Surrogate-model predictions

Crystal & Space group & System & Method & Remark & Result \\
\hline
zinc-blende CdTe & F-43m & first-neighbour pair formed by P occupying one Te site and substitutional Si on the Te site & estimated HSE06 & - & energy gain upon P_Te(-1) + Si_Te(0) → P_Te–Si_Te(-1) 0.34 eV \\
diamond cubic Si & Fd-3m & nearest-neighbor pair of Ca in place of one Si atom and a B_Si substitution & surrogate HSE06 & shallow levels aren't counted & energy of the +1/0 transition above the valence band top 0.13 eV \\
bixbyite Sc2O3 & - & B(i) [-1] & ML-estimated r2SCAN & - & activation energy for migration 1.96 eV \\
ZrO2 & - & Co interstitial with charge +2, monoclinic & ML-estimated HSE06 & - & migration barrier 3.1 eV \\